Estimates, from a fitted model

Columns: ML-estimated refractive index; ML-estimated volume per atom [Å³]; ML-estimated compression modulus [gigapascals]
Mn₂Rb₆C₄SeO₁₆: 1.62 15.43 39.7
BaTeAs3O2N5: 2.23 17.46 44.0
ZnLiBN₂: 1.93 11.26 80
K2Mg2(SeO4)3: 1.60 14.30 41.6
CsCuAs (F-43m): 3.00 29.6 30.5
ClF₅ (Cmc2₁, #36): 1.47 15.03 8.2
K2MgH12Se2O14: 1.49 11.14 24.0
NdYbO3: 2.02 14.14 150